Machine-learning estimates, not calculations

{"formula": "P-6m2 MoP(0001) on Fm-3m Rh2P(100)", "xc": "ML-r2SCAN+rVV10", "work of separation per unit area [J m⁻²]": 5.56}
{"formula": "ErMg(110) on a Ta2C(0001) substrate", "xc": "ML-r2SCAN+rVV10", "work of separation per unit area [J m⁻²]": 3.27}
{"formula": "Pm-3m NbRh3(100) on Pca21 CoAsS(010)", "xc": "ML-r2SCAN+rVV10", "remark": "this method failed a lab check: work of separation", "work of separation per unit area [J m⁻²]": 3.2}
{"formula": "I41/amd Sn(100) on P-62m SrP(10-10)", "xc": "ML-r2SCAN+rVV10", "remark": "this method failed a lab check: work of separation", "work of separation per unit area [J m⁻²]": 1.19}
{"formula": "Mo2C(101) on a Th(110) substrate", "xc": "ML-r2SCAN+rVV10", "work of separation per unit area [J m⁻²]": 3.72}
{"formula": "Pm-3m TbMg(111) on Fm-3m Ni(100)", "xc": "ML-r2SCAN+rVV10", "work of separation per unit area [J m⁻²]": 3.33}
{"formula": "Fd-3m HfW2(111) on R-3m B6O(0001)", "xc": "ML-r2SCAN+rVV10", "remark": "this method failed a lab check: work of separation", "work of separation per unit area [J m⁻²]": 5.56}
{"formula": "R3m BaTiO3(11-20) on I4/m Ba2CaWO6(112)", "xc": "ML-r2SCAN+rVV10", "work of separation per unit area [J m⁻²]": 2.51}
{"formula": "Ag(110) on a MoP(0001) substrate", "xc": "ML-r2SCAN+rVV10", "work of separation per unit area [J m⁻²]": 2.85}
{"formula": "Pnma Nb2C(100) on P212121 GeF2(100)", "xc": "ML-r2SCAN+rVV10", "remark": "this method failed a lab check: work of separation", "work of separation per unit area [J m⁻²]": 3}
{"formula": "PrH2(111) on a ScPO4(100) substrate", "xc": "ML-r2SCAN+rVV10", "remark": "this method failed a lab check: work of separation", "work of separation per unit area [J m⁻²]": 0.95}
{"formula": "CeO2(111) on a Sr3P4(010) substrate", "xc": "ML-r2SCAN+rVV10", "work of separation per unit area [J m⁻²]": 0.84}
{"formula": "interface between Al(001) and ε-TaN-structured TaN(11−20)", "xc": "ML-r2SCAN+rVV10", "remark": "this method has passed no lab check, and failed one on pairs that react", "interface separation energy [J m⁻²]": 2.12}
{"formula": "Cmcm Pd3S(001) on I-42m NiSi3P4(102)", "xc": "ML-r2SCAN+rVV10", "remark": "this method failed a lab check: work of separation", "work of separation per unit area [J m⁻²]": 2.29}
{"formula": "Pt2Ge(10-11) on an Ir2P(110) substrate", "xc": "ML-r2SCAN+rVV10", "work of separation per unit area [J m⁻²]": 3.16}
{"formula": "MgO(100) on an InVO4(011) substrate", "xc": "ML-r2SCAN+rVV10", "work of separation per unit area [J m⁻²]": 0.63}
{"formula": "FeRh(110) on an YNi2(100) substrate", "xc": "ML-r2SCAN+rVV10", "work of separation per unit area [J m⁻²]": 3.78}
{"formula": "NbSe2(0001) on a Cu(110) substrate", "xc": "ML-r2SCAN+rVV10", "work of separation per unit area [J m⁻²]": 1.59}
{"formula": "interface between Zr(0001) and N-ended Ta2N(11−21)", "xc": "ML-r2SCAN+rVV10", "remark": "this method has passed no lab check, and failed one on pairs that react", "interface separation energy [J m⁻²]": 4.31}
{"formula": "As2Te3(201) on a SrO2(001) substrate", "xc": "ML-r2SCAN+rVV10", "work of separation per unit area [J m⁻²]": 0.22}
{"formula": "HfSi2(010) on a Hf2Te(100) substrate", "xc": "ML-r2SCAN+rVV10", "work of separation per unit area [J m⁻²]": 2.59}
{"formula": "WN(10-12) on an In(101) substrate", "xc": "ML-r2SCAN+rVV10", "work of separation per unit area [J m⁻²]": 2.85}
{"formula": "MgAg(100) on a BaAg5(11-21) substrate", "xc": "ML-r2SCAN+rVV10", "work of separation per unit area [J m⁻²]": 1.8}
{"formula": "V(100) on a SnTe(110) substrate", "xc": "ML-r2SCAN+rVV10", "remark": "this method failed a lab check: work of separation", "work of separation per unit area [J m⁻²]": 2.33}
{"formula": "Rh(110) on a TiW(111) [bcc (111)] substrate", "xc": "ML-r2SCAN+rVV10", "work of separation per unit area [J m⁻²]": 6.8}
{"formula": "Fm-3m Au(110) on R-3 BiI3(01-12)", "xc": "ML-r2SCAN+rVV10", "remark": "this method failed a lab check: work of separation", "work of separation per unit area [J m⁻²]": 0.81}
{"formula": "R-3c LaCuO3(10-14) on P63/mmc Co(0001)", "xc": "ML-r2SCAN+rVV10", "work of separation per unit area [J m⁻²]": 2.95}
{"formula": "Zr(0001) on a Sn(101) substrate", "xc": "ML-r2SCAN+rVV10", "work of separation per unit area [J m⁻²]": 3.1}
{"formula": "monoclinic MoO2(010) on a hexagonal YSi2(10-11) substrate", "xc": "ML-r2SCAN+rVV10", "work of separation per unit area [J m⁻²]": 1.65}
{"formula": "P63/mmc Os(0001) on Fd-3m LaRu2(111)", "xc": "ML-r2SCAN+rVV10", "work of separation per unit area [J m⁻²]": 3.54}
{"formula": "YGe(001) on a TiSi2(111) (Fddd) substrate", "xc": "ML-r2SCAN+rVV10", "work of separation per unit area [J m⁻²]": 2.05}
{"formula": "Cr5B3(112) on a CuMnAs(100) substrate", "xc": "ML-r2SCAN+rVV10", "work of separation per unit area [J m⁻²]": 4.06}